{"compound": "RuO2(100) [P4_2/mnm]/RuSi(100) [P2_13]", "method": "ML-r2SCAN+rVV10 with HSE06 band edges", "remark": "this method failed a lab check", "Ec − EF at the interface [eV]": 0.6}
{"compound": "ZrSi2(021) [Cmcm]/MoS2(0001) [P6_3/mmc]", "method": "ML-r2SCAN+rVV10 with HSE06 band edges", "remark": "this method failed a lab check", "Ec − EF at the interface [eV]": 0.6}
{"compound": "CrB(111) [Cmcm]/Bi2Te3(0001) [R-3m]", "method": "ML-r2SCAN+rVV10 with HSE06 band edges", "remark": "this method failed a lab check", "Ec − EF at the interface [eV]": -0.7}
{"compound": "P63mc MoN(10-10) on P63mc AlN(11-20)", "method": "ML-r2SCAN+rVV10 with HSE06 band edges", "remark": "this method failed a lab check", "Ec − EF at the interface [eV]": 2.6}
{"compound": "LaRu2(110) [Fd-3m]/GdGaO3(001) [Pnma]", "method": "ML-r2SCAN+rVV10 with HSE06 band edges", "remark": "this method failed a lab check; 4f levels left out", "Ec − EF at the interface [eV]": 2.4}
{"compound": "ZrH2(101) [I4/mmm]/YVO4(110) [I4_1/amd]", "method": "ML-r2SCAN+rVV10 with HSE06 band edges", "remark": "this method failed a lab check", "Ec − EF at the interface [eV]": 0.4}
{"compound": "Ag(100) [Fm-3m]/NbRuSb(110) [F-43m]", "method": "ML-r2SCAN+rVV10 with HSE06 band edges", "remark": "this method failed a lab check", "Ec − EF at the interface [eV]": 0.5}
{"compound": "Au(110) [Fm-3m]/Lu2Si2O7(110) [C2/m], fit 2", "method": "ML-r2SCAN+rVV10 with HSE06 band edges", "remark": "this method failed a lab check", "Ec − EF at the interface [eV]": 3.1}
{"compound": "NbAu2(11-20) [P6/mmm]/KLaTe2(10-14) [R-3m]", "method": "ML-r2SCAN+rVV10 with HSE06 band edges", "remark": "this method failed a lab check", "Ec − EF at the interface [eV]": 0.7}
{"compound": "RuAl(110) [Pm-3m]/Ba4As2O(001) [I4/mmm]", "method": "ML-r2SCAN+rVV10 with HSE06 band edges", "remark": "this method failed a lab check", "Ec − EF at the interface [eV]": 0.1}
{"compound": "Ni3Se2(01-12) [R32]/GaN(100) [F-43m]", "method": "ML-r2SCAN+rVV10 with HSE06 band edges", "remark": "this method failed a lab check", "Ec − EF at the interface [eV]": 1.0}
{"compound": "In(101) [I4/mmm]/Sr2Sn(100) [Pnma]", "method": "ML-r2SCAN+rVV10 with HSE06 band edges", "remark": "this method failed a lab check", "Ec − EF at the interface [eV]": 0.3}
{"compound": "CoSi(110) [P2_13]/ZnSiAs2(110) [I-42d]", "method": "ML-r2SCAN+rVV10 with HSE06 band edges", "remark": "this method failed a lab check", "Ec − EF at the interface [eV]": 1.0}
{"compound": "La(0001) [P6_3/mmc]/ZrSiO4(110) [I4_1/amd]", "method": "ML-r2SCAN+rVV10 with HSE06 band edges", "remark": "this method failed a lab check", "Ec − EF at the interface [eV]": 1.2}
{"compound": "PdTe(0001) [P6_3/mmc]/BN(110) [F-43m]", "method": "ML-r2SCAN+rVV10 with HSE06 band edges", "remark": "this method failed a lab check", "Ec − EF at the interface [eV]": 2.8}
{"compound": "Ru5Si3(010) [Pbam]/AlAs(110) [F-43m]", "method": "ML-r2SCAN+rVV10 with HSE06 band edges", "remark": "this method failed a lab check", "Ec − EF at the interface [eV]": 0.8}
{"compound": "CoSi2(110) [Fm-3m]/Al4CO4(110) [Cmc2_1]", "method": "ML-r2SCAN+rVV10 with HSE06 band edges", "remark": "this method failed a lab check", "Ec − EF at the interface [eV]": 2.5}
{"compound": "Nb4O5(101) [P4_2/nmc]/Mg2V2O7(010) [P-1]", "method": "ML-r2SCAN+rVV10 with HSE06 band edges", "remark": "this method failed a lab check", "Ec − EF at the interface [eV]": 0.5}
{"compound": "Ni3Sn4(001) [C2/m]/Ca2SnO4(111) [Pbam]", "method": "ML-r2SCAN+rVV10 with HSE06 band edges", "remark": "this method failed a lab check", "Ec − EF at the interface [eV]": 1.2}
{"compound": "Fd-3m TiW(110) [bcc (110)] on Fm-3m NaF(100)", "method": "ML-r2SCAN+rVV10 with HSE06 band edges", "remark": "this method failed a lab check", "Ec − EF at the interface [eV]": 2.1}
{"compound": "Im-3m Nb(111) on P-3m1 Cs2PtC2(10-10), fit 2", "method": "ML-r2SCAN+rVV10 with HSE06 band edges", "remark": "this method failed a lab check", "Ec − EF at the interface [eV]": 0.4}
{"compound": "P6222 NbGe2(10-10) on I-42m Cu2CdSiTe4(001)", "method": "ML-r2SCAN+rVV10 with HSE06 band edges", "remark": "this method failed a lab check", "Ec − EF at the interface [eV]": 0.5}
{"compound": "Hf5Ge3(10-10) [P6_3/mcm]/MgAl2Se4(0001) [R-3m]", "method": "ML-r2SCAN+rVV10 with HSE06 band edges", "remark": "this method failed a lab check", "Ec − EF at the interface [eV]": 0.1}
{"compound": "Cu(111) [Fm-3m]/MgAl2Se4(0001) [R-3m]", "method": "ML-r2SCAN+rVV10 with HSE06 band edges", "remark": "this method failed a lab check", "Ec − EF at the interface [eV]": 0.3}